Estimates for ideal, clean interfaces

Compound	Functional	Remark	Result
Al(001) on top of YTaO<sub>4</sub>(010)	ML-estimated r2SCAN+rVV10	this method failed a lab check: a work of adhesion's change between two substrates	interfacial cleavage energy 0.67 J/m^2
Ta<sub>2</sub>Se(001)/Cu<sub>3</sub>VSe<sub>4</sub>(110) interface	ML-estimated r2SCAN+rVV10	this method failed a lab check: work of separation	work of separation (WoS) 0.48 J/m^2
TmIn<sub>3</sub>(110)/t-HfO<sub>2</sub>(001) interface	ML-estimated r2SCAN+rVV10	this method failed a lab check: work of separation	work of separation (WoS) 1.22 J/m^2
TaRu(101)/SnSb<sub>2</sub>Te<sub>4</sub>(0001) interface	ML-estimated r2SCAN+rVV10	this method failed a lab check: work of separation	work of separation (WoS) 1.51 J/m^2
Fe(110)/KDyS<sub>2</sub>(10-14) interface	ML-estimated r2SCAN+rVV10	this method failed a lab check: work of separation	work of separation (WoS) 1.6 J/m^2
V<sub>2</sub>AlC(0001)/VIr<sub>3</sub>(110) interface	ML-estimated r2SCAN+rVV10	-	work of separation (WoS) 5.84 J/m^2
Cmcm ZrGe2(021) on Pm-3m BaSnO3(110)	ML-estimated r2SCAN+rVV10	this method failed a lab check: work of separation	work of separation (WoS) 1.58 J/m^2
AlInP<sub>2</sub>(100) [zincblende (110)]/BAs(110) interface	ML-estimated r2SCAN+rVV10	-	work of separation (WoS) 1.53 J/m^2
Fd-3m PrPt2(110) on Fm-3m Co2MnGa(110)	ML-estimated r2SCAN+rVV10	-	work of separation (WoS) 3.38 J/m^2
CoSi(100)/ScB<sub>2</sub>(10-11) interface	ML-estimated r2SCAN+rVV10	-	work of separation (WoS) 3.16 J/m^2
Ti<sub>5</sub>Al<sub>2</sub>C<sub>3</sub>(0001)/Ni<sub>2</sub>In<sub>3</sub>(0001) interface	ML-estimated r2SCAN+rVV10	-	work of separation (WoS) 3.17 J/m^2
SiO<sub>2</sub>(101) (P4<sub>1</sub>2<sub>1</sub>2)/AlF<sub>3</sub>(0001) interface	ML-estimated r2SCAN+rVV10	-	work of separation (WoS) 2.61 J/m^2
Pmn21 WTe2(001) on P63mc CdSe(10-10)	ML-estimated r2SCAN+rVV10	this method failed a lab check: work of separation	work of separation (WoS) 0.25 J/m^2
Cmcm Pd3S(001) on P-6m2 MoP(10-10)	ML-estimated r2SCAN+rVV10	-	work of separation (WoS) 2.47 J/m^2
NbSe<sub>2</sub>(0001)/RbMnF<sub>3</sub>(100) interface	ML-estimated r2SCAN+rVV10	this method failed a lab check: work of separation	work of separation (WoS) 0.39 J/m^2
KTbS<sub>2</sub>(0001)/ThCl<sub>4</sub>(101) interface	ML-estimated r2SCAN+rVV10	-	work of separation (WoS) 0.24 J/m^2
Pd(100)/RbDyO<sub>2</sub>(10-11) interface	ML-estimated r2SCAN+rVV10	this method failed a lab check: work of separation	work of separation (WoS) 1.01 J/m^2
P-62m TaN(10-10) on I4/mcm Cr5B3(101)	ML-estimated r2SCAN+rVV10	-	work of separation (WoS) 4.88 J/m^2
PtS<sub>2</sub>(0001)/Y<sub>3</sub>TaO<sub>7</sub>(110) interface	ML-estimated r2SCAN+rVV10	-	work of separation (WoS) 0.66 J/m^2
In(101)/Mg(0001) interface	ML-estimated r2SCAN+rVV10	-	work of separation (WoS) 1.13 J/m^2
P-6m2 WN(0001) on Pnnm Pd2B(101)	ML-estimated r2SCAN+rVV10	-	work of separation (WoS) 4.97 J/m^2
Im-3m Mo(110) on P-31m CaSb2O6(10-11)	ML-estimated r2SCAN+rVV10	this method failed a lab check: work of separation	work of separation (WoS) 2.85 J/m^2
Fm-3m PmPo(100) on Pnna GeAsSe(001)	ML-estimated r2SCAN+rVV10	this method failed a lab check: work of separation	work of separation (WoS) 0.63 J/m^2
LuIr<sub>2</sub>(111)/TaSi<sub>2</sub>(0001) interface	ML-estimated r2SCAN+rVV10	-	work of separation (WoS) 5.21 J/m^2
Rb<sub>2</sub>Se(110)/Ba<sub>3</sub>V<sub>2</sub>O<sub>8</sub>(01-12) interface	ML-estimated r2SCAN+rVV10	-	work of separation (WoS) 0.78 J/m^2
Cr<sub>2</sub>AlC(0001)/HfW<sub>2</sub>(100) interface	ML-estimated r2SCAN+rVV10	-	work of separation (WoS) 5.06 J/m^2
R-3m Ti5Al2C3(0001) on Fd-3m HfW2(100)	ML-estimated r2SCAN+rVV10	-	work of separation (WoS) 4.32 J/m^2
Ta(110)/Ca<sub>3</sub>GeO(121) interface	ML-estimated r2SCAN+rVV10	this method failed a lab check: work of separation	work of separation (WoS) 1.19 J/m^2
Bi(0001)/CrO<sub>2</sub>(101) interface	ML-estimated r2SCAN+rVV10	-	work of separation (WoS) 0.79 J/m^2
P6322 Ni3N(11-21) on Pnma Ca2Sn(001)	ML-estimated r2SCAN+rVV10	this method failed a lab check: work of separation	work of separation (WoS) 2.25 J/m^2
Pm-3m NbRh3(111) on P6/mmm YB2(10-11)	ML-estimated r2SCAN+rVV10	-	work of separation (WoS) 3.88 J/m^2
NbB(010)/ZnSiN<sub>2</sub>(010) interface	ML-estimated r2SCAN+rVV10	this method failed a lab check: work of separation	work of separation (WoS) 3.11 J/m^2